In place of calculations or measurements, all entries below give a machine-learned model's estimate of what the named method would yield. Some random noise has been added.

With exchange and correlation described by surrogate DFT-r2SCAN, the dopant segregation energy (positive if the dopant prefers the semiconductor interior to every interface site) for a single phosphorus atom replacing Si at the interface between a-Sn0.6Zn0.4O1.6 and Si(001) (remark: an idealized interface; a learned potential made the glass) is -1.6 eV.
Within the surrogate DFT-r2SCAN approximation, the interface segregation energy (referenced to the dopant inside the semiconductor, negative if the best interface site attracts it) for one fluorine atom in an interstitial position at the interface of Si(110) with an overlayer of Er3Si5 (AlB2 type with ordered vacancies) (remark: an idealized interface) takes the value about -3.2 eV.
For reference, the surrogate DFT-HSE06 binding energy (neutral pair from neutral constituents, positive = bound) for substitutional Ca on the Si site adjacent to substitutional Ba on the Ge site (Ca(Si)–Ba(Ge)) in zinc blende SiGe (chemically ordered alloy) is about 2.59 eV.
Within the surrogate DFT-r2SCAN approximation, the interface segregation energy (referenced to the dopant inside the semiconductor, negative if the best interface site attracts it) for an interstitial chromium atom at the boundary between Si(110) and a film of Pt7Cu (relaxed from COD 9017665) (remark: an idealized interface) takes the value -1.64 eV.
The surrogate DFT-HSE06 result for the E_bind (energy released on pairing) for neutral defects of a defect pair of an Al interstitial defect and a Pt interstitial defect in elemental silicon (Si) is about 1.0 eV.
This section concerns diamond cubic Si (Fd-3m) containing a single vanadium interstitial attached to a vacant site bordered by four As in substitutional positions, whose incremental binding energy (separate cluster and interstitial minus the combined complex, all neutral) in surrogate DFT-HSE06 is 1.38 eV.
The value we adopt for the surrogate DFT-HSE06 pair binding energy (positive means attraction) for neutral pair from neutral constituents of the complex formed by vanadium in an interstitial position and arsenic replacing nitrogen in c-boron nitride is 1.37 eV.
Our surrogate DFT-r2SCAN estimate of the relaxed film-substrate work of separation for the Ag(001)/IrO2(100) (rutile structure) interface after the addition of 1.2e15 fluorine atoms per square centimetre (remark: not checked against measurements) is about 1.8 J m⁻².
Using surrogate DFT-r2SCAN, we find that the work of separation for the Sn(100)/Mo2N(101) (anti-anatase structure) interface after the addition of sulfur at 1/4 monolayer coverage (remark: not checked against measurements) is 0.7 J m⁻².
System: P substituting for S complexed with Zn substituting for Mo in 2H-MoS2 (P6_3/mmc, hexagonal); functional: surrogate DFT-HSE06; binding energy of the complex for neutral defects (positive = bound): 0.7 eV.
